## intermetallic MgFe2Th2 [I4/mmm]
ML-DFT (r2SCAN) results
predicted energy band gap: 0.00 eV

## Fe(110)/ML ZrS3
ML-r2SCAN+rVV10 with HSE06 band edges results
remark: this method failed a lab check
electron injection barrier: 0.09 eV

## Bi12SnO20 [I23], Co on Bi's site
an ML model of the study of a defect (r2SCAN, against HSE06's band edges) results
remark: further charges may be stable
defect formation energy at mid-gap under the most favorable growth conditions: 1.50 eV

## junction between InxGa1−xAs (x = 0.625) and InAs1−xSbx (x = 0.25) grown on GaSb(110)
ML-HSE06 with spin–orbit coupling results
remark: this method failed a lab check
conduction-band edge of InAs0.75Sb0.25 above that of In0.625Ga0.375As: 0.22 eV